Compound & Space group & Method & Shear modulus [GPa] \\
\hline
Cr$_2$O$_{18}$Sb$_7$ & P$\bar{1}$ & ML-r²SCAN & 82 \\
SrCuPu2N4 & Cmcm & ML-r²SCAN & 68 \\
AuInO$_2$ & P6$_3$/mmc & ML-r²SCAN & 36.0 \\
CaO$_8$TeZr$_2$ & Cmmm & ML-r²SCAN & 83 \\
AuIrSi4 & Aea2 & ML-r²SCAN & 66 \\
BaPdSi & P4/nmm & ML-PBEsol & 15.5 \\
As$_5$Cr$_3$InSc & Pnma & ML-r²SCAN & 53 \\
B$_4$HN$_5$Na$_2$ & Pnma & ML-PBEsol & 31.9 \\